Crystal  Space group  Functional  Result
In3O2F4  Pm  ML-r²SCAN+U shifted to the HSE06 gap  birefringence value (Δn) at λ = 589 nm 0.28
La4YAl5  P4/mmm  ML-r2SCAN  L* (CIELAB colour) 82.7